SrHf₄(PO₄)₆ (#148) by ML-r²SCAN → birefringence 0.02
Ba2DyTaO6 (Fm-3m) by ML-HSE06 → birefringence 0.00
Sb₂SSe₂ (#160) by ML-r²SCAN and r²SCAN+rVV10 → birefringence 1.41
Zn₂Sn₇O₁₆ (#148) by ML-HSE06 → birefringence 0.06
Sr3TbBiO6 (R3c) by ML-HSE06 → birefringence 0.06
Ga₅Al₁₀Sb₈As₇ (#5) by ML-r²SCAN and r²SCAN+rVV10 → birefringence 0.01
Cu₂Si₃Te₃ (#148) by ML-HSEsol, of the electrons alone, at long wavelengths → birefringence 0.07
NaUI₆ (#5) by ML-r²SCAN+U+rVV10 and HSE06 → birefringence 0.07
Gd₂TiAg₂Hg₂S₈ (#44) by ML-r²SCAN → birefringence 0.09
CeTh₇O₁₆ (#12) by ML-r²SCAN → birefringence 0.03
LaEuCuTiO₆ (#4) by ML-HSE06, on the structure from r²SCAN+U, of the electrons alone, at long wavelengths → birefringence 0.09
Bi₂Se₂Te (#62) by ML-r²SCAN and r²SCAN+rVV10 → birefringence 1.02
MnCrMoO4 (Imma) by ML-HSE06 → birefringence 0.13
MgZn3S4 (P-43m) by ML-r²SCAN → birefringence 0.00
ZnPO₃ (#15) by ML-HSE06 → birefringence 0.05
Au₃SbO₃ (#161) by ML-r²SCAN → birefringence 0.07
Ca6SrNi2O9 (I4mm) by ML-PBEsol+U, on the structure from r²SCAN+U, of the electrons alone, at long wavelengths → birefringence 0.05
CaZnF₄ (#140) by ML-PBEsol+U → birefringence 0.01
SrGe₂Se₅ (#2) by ML-HSE06 → birefringence 0.23
MgSnTeO₆ (#163) by ML-HSE06 → birefringence 0.18
SrZnNiF6 (P312) by ML-r²SCAN+U and HSE06 → birefringence 0.02
Sr5P3O13 (P63/m) by ML-r²SCAN and HSE06 → birefringence 0.02
Ba₃Pu₂O₅S₂ (#139) by ML-HSE06 → birefringence 0.10
CaZn3Se4 (I-42m) by ML-r²SCANh, of the electrons alone, at long wavelengths → birefringence 0.02
BaScPF₂ (#186) by ML-r²SCAN, of the electrons alone, at long wavelengths → birefringence 0.73
In₄Sc₄GaB₇O₂₄ (#88) by ML-HSE06, of the electrons alone, at long wavelengths → birefringence 0.03
CaLuCuSe3 (Cmcm) by ML-r²SCAN and r²SCAN+rVV10 → birefringence 0.15
BaAg2GeV2O8 (P-3) by ML-HSE06 → birefringence 0.05
Na₂HfSi₂Ag₂O₈ (#52) by ML-B3LYP, of the electrons alone, at long wavelengths → birefringence 0.03
TiMn2O6 (Amm2) by ML-HSEsol, of the electrons alone, at long wavelengths → birefringence 0.44
LuMgRhO4 (P2/m) by ML-r²SCANh, of the electrons alone, at long wavelengths → birefringence 0.25
K₂W₂O₇ (potassium ditungstate) (#14) by ML-HSE06 → birefringence 0.23